| crystal | symmetry | case | functional | remark | result |
|---|---|---|---|---|---|
| amorphous Ta56Ge21Ti16Ni7 oxide | - | - | ML-DFT-r2SCAN | a learned potential made the glass | dielectric constant κ (static) 16.0 |
| SnTiO4 | P2/c | - | ML-DFT-HSE06 | - | high-frequency dielectric constant 4.75 |
| NiCa3Sr | Pmn2_1 | (100) facet | ML-DFT-r2SCAN | - | NH3 adsorption energy (r2SCAN) -0.75 eV |
| Pt2RhHf | I-4m2 | - | ML-DFT-r2SCAN | - | plasma frequency 4.42 eV |